Predictions of a model fitted to DFT for real and hypothetical materials (not calculations)

Calculations on the junction between AlxGa1−xSb (x = 0.8125) and AlAs on Ge(001) with ML-HSE06 + SOC (remark: this method failed a lab check) yield a ΔE_c (AlAs relative to Al0.8125Ga0.1875Sb) of 0.06 eV.

With ML-r²SCAN, we obtain for Tl and Ni on each other's sites in TlNi2S3 [P-3m1] (charge: 0) a defect formation energy E_form of a closely spaced antisite pair of 2.57 eV.

Calculations on the MnAs2O6 (11-22) surface [P63/mcm] (from the bulk band edges) with ML-HSE06 yield an ionization energy of 8.16 eV.

Calculations on PbPdGa2F14 [P-1] with ML-r2SCAN+rVV10 yield a bulk elastic modulus of 39.1 GPa.

Calculations on the Hf2SrBaN4 (101) surface [P4/nmm] (from the bulk band edges) with ML-r²SCAN yield an ionization energy of 2.78 eV.

With ML-r²SCAN, we obtain for Rh11Co2Sc3Hf3Y [P-3m1] a predicted energy gap of 0.00 eV.

Calculations on Nb3La on amorphous Al2O3 with 7 O/nm² between them with ML-r²SCAN (remark: a learned potential made the glass) yield a work of adhesion W_ad for rigid separation of 2.44 J/m^2.

With ML-r²SCAN, we obtain for Mg3Zn3Cd2Mo12O32 [P21/m] a bulk elastic modulus of 164 GPa.

With ML-r²SCAN, we obtain for NbAu2CuTe4 [P-42m] a predicted energy gap of 0.93 eV.

Calculations on U4BiN3 [Pmma] with ML-r²SCAN yield a predicted energy gap of 0.00 eV.

With ML-r²SCAN, we obtain for YRhS3 [Pnma] a shear modulus μ of 49.0 GPa.

With ML-r²SCAN, we obtain for the Pt3Rh5 (10-10) surface [P-3m1] a workfunction of 5.05 eV.

Calculations on the Ir3Cu (10-11) surface [P63/mmc] with ML-r²SCAN yield a workfunction of 5.09 eV.

With ML-HSE06, we obtain for O vacancy in RbNaLi2O4 [P63/mmc] (remark: further charges may be stable) a (+/0) defect level above the top of the valence band of 0.48 eV.

With ML-r2SCAN with HSE06 band edges, we obtain for F on O's site in CaAl2O4 [P63] (in the growth that favours it most) (remark: further charges may be stable) a formation energy for E_F in the middle of the band gap of -0.27 eV.

With ML-r2SCAN+rVV10 with HSE06 band edges, we obtain for the orthorhombic SrNbO3(100)/cubic BaF2(110) contact (remark: this method failed a lab check) an n-type Schottky barrier of 1.16 eV.